| Formula | Symmetry | Case | Method | Remark | Result |
|---|---|---|---|---|---|
| C13H15NO4Zn | P-1 | - | ML-r2SCAN | - | mean electron mass 7.9 electron masses |
| (10-2)-oriented Li5ZrAs3 surface | P2_1/c | - | ML-r2SCAN | - | ionization potential 3.73 eV |
| In0.8125Ga0.1875Sb/Zn0.25Mg0.75Te heterojunction, coherently strained to (001)-oriented InSb | - | - | ML-HSE06 + SOC | this method failed a lab check | electron barrier from the first layer into the second 1.23 eV |
| Y3SeCl7 | Pba2 | - | ML-r²SCAN+rVV10 | - | mean electron mass 1.89 electron masses |
| Ba2YMgGa5Au7 | I4/m | - | ML-PBEsol | - | resistivity at 300 K 48 μΩ cm |
| CaAc2MgSn4O13 | P212121 | at 300 K | ML-r2SCAN | - | isotopically pure lattice thermal conductivity 2.87 W/(m K) |
| Tl2(TeO3)3 | P2_1/c | - | ML-HSE06 | - | estimated band gap 3.42 eV |
| (221)-oriented Ti4C3 surface | Cmmm | - | ML-r²SCAN+rVV10 | - | work function 3.97 eV |